compound & method & remark & mass density [g/cm³] \\
\hline
non-crystalline Ti–Sb–S (51 at.% Ti, 15 at.% Sb and 34 at.% S) & ML-r²SCAN+rVV10 & a learned potential made the glass & 4.64 \\
non-crystalline MgAlGeO$_x$ (Mg:Al:Ge = 59:23:18) & ML-r²SCAN+rVV10 & a learned potential made the glass & 3.44 \\
non-crystalline Si-Al-B-O-N (cation ratio Si:Al:B = 79:17:4, N/(N+O) = 0.46) & ML-r²SCAN+rVV10 & a learned potential made the glass & 2.75 \\
non-crystalline Ge-O-N (N/(N+O) = 0.17) & ML-r²SCAN+rVV10 & a learned potential made the glass & 4.05 \\